# Surrogate-model predictions for known or invented materials

Crystal & Symmetry & Functional & Stiffness coefficient c$_{33}$ [GPa] \\
\hline
Ir$_{2}$InO$_{6}$ & P321, #150 & ML-r²SCAN & 291 \\
FSc$_{2}$SiO$_{6}$ & P1, #1 & ML-r2SCAN+U & 211 \\